Surrogate-model predictions

Within surrogate r²SCAN+rVV10, Pd3S (001) deposited on HfRu (110) is found to have a work of separation W_sep of 3.41 J/m2.

Y6WO12 (10-11) deposited on RbHoSe2 (10-14) was studied in surrogate r²SCAN+rVV10, where its work of separation W_sep equals 1.25 J/m2.

Within surrogate r²SCAN+rVV10, Ti2C (100) deposited on KGa3 (112) (remark: this method failed a lab check: work of separation) is found to have a work of separation W_sep of 2.1 J/m2.

Pm-3m PdCu3(110) on Fm-3m Ni(111) was studied in surrogate r²SCAN+rVV10, where its work of separation W_sep equals 3.29 J/m2.

Co2FeAl (110) deposited on CuAu (110) was studied in surrogate r²SCAN+rVV10, where its work of separation W_sep equals 3.36 J/m2.

Within surrogate r²SCAN+rVV10, a film of Zr (0001) on polar orthorhombic hafnia-structured HfO2 (210) (remark: this method failed a lab check: a work of adhesion's change between two substrates) is found to have a work of separation W_sep of 2.14 J/m2.

Hf (0001) deposited on Ca3WO6 (010) was studied in surrogate r²SCAN+rVV10 (remark: this method failed a lab check: work of separation), where its work of separation W_sep equals 2.96 J/m2.

Within surrogate r²SCAN+rVV10, CuGaSe2 (101) deposited on cubic PbTiO3 (110) is found to have a work of separation W_sep of 0.73 J/m2.

Within surrogate r²SCAN+rVV10, P63/mmc Dy(10-11) on P63/mmc Ti3SiC2(0001) is found to have a work of separation W_sep of 3.66 J/m2.

Within surrogate r²SCAN+rVV10, WC (10-10) deposited on Hf3Te2 (001) is found to have a work of separation W_sep of 0.58 J/m2.

Within surrogate r²SCAN+rVV10, P6/mmm VB2(10-11) on F-43m BAs(110) (remark: this method failed a lab check: work of separation) is found to have a work of separation W_sep of 1.95 J/m2.

Within surrogate r²SCAN+rVV10, P4/mcc NbTe4(100) on Cmc21 WP2(010) is found to have a work of separation W_sep of 0.4 J/m2.

Cu2GeTe3 (121) deposited on Cr2O3 (01-12) was studied in surrogate r²SCAN+rVV10 (remark: this method failed a lab check: work of separation), where its work of separation W_sep equals 0.94 J/m2.

Y2C3 (110) deposited on trigonal SiO2 (01-11) was studied in surrogate r²SCAN+rVV10 (remark: this method failed a lab check: work of separation), where its work of separation W_sep equals 2.65 J/m2.

a film of Pd (111) on OsB2 (210) was studied in surrogate r²SCAN+rVV10 (remark: this method has passed no lab check, and failed one on pairs that react), where its work of separation W_sep equals 3.7 J/m2.

NbGa3 (112) deposited on BaF2 (111) was studied in surrogate r²SCAN+rVV10 (remark: this method failed a lab check: work of separation), where its work of separation W_sep equals 0.67 J/m2.

Within surrogate r²SCAN+rVV10, TaSi2 (0001) deposited on NbAs2 (001) is found to have a work of separation W_sep of 3.37 J/m2.

Ru (10-11) deposited on FePt (001) was studied in surrogate r²SCAN+rVV10, where its work of separation W_sep equals 5.26 J/m2.

TbZn (100) deposited on RuO2 (101) was studied in surrogate r²SCAN+rVV10, where its work of separation W_sep equals 5.39 J/m2.

Co2B (110) deposited on Hf2Si (211) was studied in surrogate r²SCAN+rVV10, where its work of separation W_sep equals 4.76 J/m2.

Within surrogate r²SCAN+rVV10, Nb4N5 (100) deposited on Sr4P2O (101) (remark: this method failed a lab check: work of separation) is found to have a work of separation W_sep of 1.42 J/m2.

Within surrogate r²SCAN+rVV10, YNi2 (110) deposited on TiSe (10-10) is found to have a work of separation W_sep of 2.19 J/m2.

BaNbO3 (100) deposited on RuAs2 (010) was studied in surrogate r²SCAN+rVV10 (remark: this method failed a lab check: work of separation), where its work of separation W_sep equals 1.31 J/m2.

Within surrogate r²SCAN+rVV10, Fm-3m Pt(100) on Pmc21 AlInN2(010) [wurtzite (10-10)] (remark: this method failed a lab check: work of separation) is found to have a work of separation W_sep of 3.18 J/m2.

Within surrogate r²SCAN+rVV10, a film of AgMg (110) on NbB (111) (remark: this method has passed no lab check, and failed one on pairs that react) is found to have a work of separation W_sep of 2.62 J/m2.

Within surrogate r²SCAN+rVV10, AlB2-type YSi2 (10-10) deposited on ZrAl3 (001) is found to have a work of separation W_sep of 3.05 J/m2.

GdScO3 (110) deposited on ScAl3N4 (010) [wurtzite (11-20)] was studied in surrogate r²SCAN+rVV10, where its work of separation W_sep equals 2.48 J/m2.

P63/mmc GaS(0001) on Pnnm InS(101) was studied in surrogate r²SCAN+rVV10, where its work of separation W_sep equals 0.33 J/m2.

PdAs2 (110) deposited on BaZrO3 (100) was studied in surrogate r²SCAN+rVV10 (remark: this method failed a lab check: work of separation), where its work of separation W_sep equals 0.74 J/m2.

Within surrogate r²SCAN+rVV10, VTc (110) deposited on Ta2N (10-10) is found to have a work of separation W_sep of 4.46 J/m2.

Within surrogate r²SCAN+rVV10, IrGe (001) deposited on Li2Se (111) (remark: this method failed a lab check: work of separation) is found to have a work of separation W_sep of 0.83 J/m2.

I4/m Ba2CaWO6(110) on Fm-3m SnF3(100) was studied in surrogate r²SCAN+rVV10, where its work of separation W_sep equals 1.47 J/m2.